Machine-learning estimates, not calculations

formula & functional & remark & work of separation [J/m²] \\
\hline
film of Pt(111) on NiSi$_2$(111) & ML-estimated r2SCAN+rVV10 & this method has passed no lab check, and failed one on pairs that react & 4.11 \\
WB$_2$(0001) on a Fe$_3$O$_4$(111) substrate & ML-estimated r2SCAN+rVV10 & - & 3.6 \\
film of Pd(001) on tungsten carbide-type TaN(10−10) & ML-estimated r2SCAN+rVV10 & this method has passed no lab check, and failed one on pairs that react & 2.45 \\
Pa-3 CuS2(100) on Fm-3m CrN(100) & ML-estimated r2SCAN+rVV10 & this method failed a lab check: work of separation & 0.95 \\
CuAl$_2$(211) on a ScSe(100) substrate & ML-estimated r2SCAN+rVV10 & - & 1.32 \\
Zr$_5$Si$_3$(0001) on a La$_2$O$_2$Te(101) substrate & ML-estimated r2SCAN+rVV10 & this method failed a lab check: work of separation & 1.62 \\
AlB$_2$(0001) on a CaNb$_2$O$_6$(010) substrate & ML-estimated r2SCAN+rVV10 & this method failed a lab check: work of separation & 1.35 \\
Zr(0001) on a Hf$_5$Si$_3$(0001) substrate & ML-estimated r2SCAN+rVV10 & - & 3.61 \\